| Crystal | Symmetry | Case | Theory | Result |
|---|---|---|---|---|
| Sc11N13 | Fmmm | - | ML-DFT (r2SCAN) | estimated energy gap 0.00 eV |
| Ba2CaPd | Immm | - | ML-r2SCAN+rVV10 | unscreened plasma frequency 2.20 eV |
| amorphous Ge44Si18S38 | - | - | an ML model of a learned potential | density 3.16 g/cc |
| InCuS2 | Pnma | (101) surface, from the bulk band edges | ML-hybrid DFT (HSE06) | ionization potential (IP) 5.77 eV |